# Predictions of a model fitted to DFT

ML-r2SCAN+rVV10 with HSE06 band edges predicts that the Si(100)/GaAs(110) heterojunction has a VBM of Si relative to GaAs of 0.02 eV.
ML-HSE06 gives Al₄OF₁₁ in P31c a predicted energy band gap of 5.04 eV.
ML-r2SCAN predicts that Rb₁₂Y₂Te₈O₂₉ in P3̄ has a clamped-ion dielectric permittivity ε(∞) of 3.17.
ML-r2SCAN+rVV10 gives CuHg₂BTe₄(101) in I4̄2m a surface energy γ of 0.38 J/m².
an ML model of the study of a defect (r2SCAN, against HSE06's band edges) predicts that silicon-site vanadium in SiO₂ in Cm (remark: further charges may be stable) has a defect formation enthalpy at mid-gap E_F under the growth conditions most favourable to the defect of 1.18 eV.
ML-HSE06 gives Sr₂CdO₃(101̄1) in P3̄m1 (from the bulk band edges) a VBM depth below vacuum of 4.68 eV.
ML-r2SCAN predicts that Ni-Si-Co glass (39 at.% Si and 5 at.% Co, balance Ni) (remark: a learned potential made the glass) has a dens. of 6.94 g/cm^3.
ML-r2SCAN gives ZnB₂O₄ in C2/c (300 K) a monoisotopic lattice thermal conductivity of 8.7 W m-1 K-1.